Estimated by a model fitted to DFT

formula; method; remark; result
BiGaO3(010) with a ThN(110) overlayer; ML-r²SCAN+rVV10; this method failed a lab check: work of separation; work per unit area to separate the interface into two free surfaces 2.55 J/m^2
Bi(0001)/CaMoO4(001); ML-r²SCAN+rVV10; this method failed a lab check: a work of adhesion's change between two substrates; reversible work per unit area to separate the interface into two free surfaces 0.27 J/m^2
SrSiO3(10-1) with a CaMg2N2(10-11) overlayer; ML-r²SCAN+rVV10; -; work per unit area to separate the interface into two free surfaces 0.65 J/m^2
HfN(100) with a MgPd(100) overlayer; ML-r²SCAN+rVV10; -; work per unit area to separate the interface into two free surfaces 3.3 J/m^2
Cu3NbS4(110) with a BaO2(001) overlayer; ML-r²SCAN+rVV10; -; work per unit area to separate the interface into two free surfaces 0.55 J/m^2
CuInTe2(110) with a HoTe(100) overlayer; ML-r²SCAN+rVV10; this method failed a lab check: work of separation; work per unit area to separate the interface into two free surfaces 0.83 J/m^2
Mg2NF(101) with a GeSe(100) overlayer; ML-r²SCAN+rVV10; -; work per unit area to separate the interface into two free surfaces 0.52 J/m^2
I4/mcm Hf2Ge(211) on Im-3m W(110); ML-r²SCAN+rVV10; -; work per unit area to separate the interface into two free surfaces 4.86 J/m^2
Fm-3m Al(110) on I-42d ZnGeP2(101); ML-r²SCAN+rVV10; this method failed a lab check: work of separation; work per unit area to separate the interface into two free surfaces 1.38 J/m^2
Pt(001) on Ga2O3(010) (β-gallia structure); ML-r²SCAN+rVV10; this method failed a lab check: a work of adhesion's change between two substrates; reversible work per unit area to separate the interface into two free surfaces 1.97 J/m^2
Ba5Nb4O15(0001) with a NaBr(100) overlayer; ML-r²SCAN+rVV10; -; work per unit area to separate the interface into two free surfaces 0.39 J/m^2
BaZrN2(001) with a NbSe2(0001) overlayer; ML-r²SCAN+rVV10; this method failed a lab check: work of separation; work per unit area to separate the interface into two free surfaces 0.92 J/m^2